All values below are estimates from a machine-learned model of what the named method would give, not calculations or measurements. Some random noise has been added.

Within ML-HSE06, the trap binding energy (last interstitial only, all species neutral, positive if trapped) for the vacancy-centred P3V cluster in Si (Fd-3m) after capturing a single Ni interstitial comes to 3.07 eV.
Modelling a dopant-vacancy complex of composition InZn3V in Ge (remark: all defects neutral) with ML-HSE06, one finds that the cumulative binding energy is 3.9 eV.
The ML-HSE06 defect-defect binding energy for a defect pair in SiGe (F-43m) with the Si vacancy next to Sb at a site normally held by Si (remark: all defects neutral) is 1.9 eV.
ML-HSE06 puts the association energy (energy released on pairing, with all species neutral) for substitutional Au on the Ge site as a nearest neighbour of one H atom in an interstitial position in SiGe, ordered as zinc blende (the real alloy is random) at 1.8 eV.
When the In4V cluster in Si (Fd-3m) with a single Na interstitial attached is treated with ML-HSE06, the sequential binding energy (energy with which the preformed neutral cluster holds one further neutral interstitial) is about 1.0 eV.
For a single Fe interstitial in the first coordination shell of a single Ba atom replacing Ge in SiGe, ordered as zinc blende (the real alloy is random), the ML-HSE06 neutral-pair binding energy (positive when the pair is more stable than its separate neutral parts) is 2.32 eV.
In ML-HSE06, the total association energy (energy released when the vacancy and all dopants come together, all species neutral) associated with the dopant-decorated vacancy PN2V in Ge (Fd-3m) is about 5.1 eV.
What does ML-HSE06 give for the defect-pair binding energy (all species neutral, positive for attraction) of Ru on the Si sublattice and Re at a site normally held by Ge on neighbouring sites in SiGe, ordered as zinc blende (the real alloy is random)? 0.97 eV.
The ML-HSE06 data give the neutral-state binding energy for an extra S atom between lattice sites in the first coordination shell of substitutional Ag on the Si site in Si as 1.3 eV.
With ML-HSE06, the binding energy (neutral pair relative to its separate neutral parts, positive if bound) for Zn at an interstitial site directly beside the Cu_i defect in germanium is 0.70 eV.
Within the ML-HSE06 approximation, the interstitial-to-cluster binding energy for an extra Ru atom between lattice sites trapped by the AsV complex in Si (Fd-3m) (remark: all defects neutral) takes the value about 4.15 eV.
